AuTlCr4S8 (space group F-43m) by ML-r2SCAN => upper limit of the phonon spectrum 376 cm⁻¹
Lu(SeH)2Br (space group Pnma) by ML-r²SCAN+rVV10 => upper limit of the phonon spectrum 2652 cm⁻¹
Sr2GeO3Cl2 (space group I4/m) by ML-r2SCAN => upper limit of the phonon spectrum 835 cm⁻¹
Gd2Ge2O7 (space group C2/m) by ML-r2SCAN => upper limit of the phonon spectrum 934 cm⁻¹
Lu2Mg3O6 (space group R3m) by ML-r2SCAN => upper limit of the phonon spectrum 705 cm⁻¹
BaCa2S4 (space group P21/m) by ML-r2SCAN => upper limit of the phonon spectrum 401 cm⁻¹
RuV2O7 (space group Pa-3) by ML-r2SCAN => upper limit of the phonon spectrum 979 cm⁻¹
Ag2SiF6 (space group P21/c) by ML-r2SCAN => upper limit of the phonon spectrum 811 cm⁻¹
La21FeCo5Sn7 (space group P4/nbm) by ML-r2SCAN => upper limit of the phonon spectrum 189 cm⁻¹
ZnNi2TeO6 (space group P21/c) by ML-r²SCAN+U => upper limit of the phonon spectrum 752 cm⁻¹
ScVO3 (space group P-1) by ML-r²SCAN+U => upper limit of the phonon spectrum 709 cm⁻¹
Ga3SiP3Se7 (space group Cmm2) by ML-r²SCAN+rVV10 => upper limit of the phonon spectrum 495 cm⁻¹
Sm3NiGaO7 (space group P63) by ML-r2SCAN => upper limit of the phonon spectrum 701 cm⁻¹
double perovskite NaCa2IO6 by ML-r2SCAN => upper limit of the phonon spectrum 767 cm⁻¹
Ba10Y4O3 (space group I4/mmm) by ML-r²SCAN+rVV10 => upper limit of the phonon spectrum 331 cm⁻¹
K2CdGeS4 (space group I-42m) by ML-r2SCAN => upper limit of the phonon spectrum 402 cm⁻¹
InHfAsO6 (space group P-31c) by ML-r2SCAN => upper limit of the phonon spectrum 747 cm⁻¹
LaYScAlO6 (space group Cm) by ML-r2SCAN => upper limit of the phonon spectrum 752 cm⁻¹
PtAs2S4 (space group P1) by ML-r²SCAN+rVV10 => upper limit of the phonon spectrum 419 cm⁻¹
Ba4VTi2O10 (space group Cmce) by ML-r²SCAN+U => upper limit of the phonon spectrum 821 cm⁻¹
SrGaS3 (space group C2/c) by ML-r2SCAN => upper limit of the phonon spectrum 454 cm⁻¹
LaGa3 (space group P-1) by ML-r2SCAN => upper limit of the phonon spectrum 225 cm⁻¹
InAl2CrS6 (space group C2/c) by ML-r2SCAN => upper limit of the phonon spectrum 505 cm⁻¹
LiSO2F (space group P21/m) by ML-r2SCAN => upper limit of the phonon spectrum 1226 cm⁻¹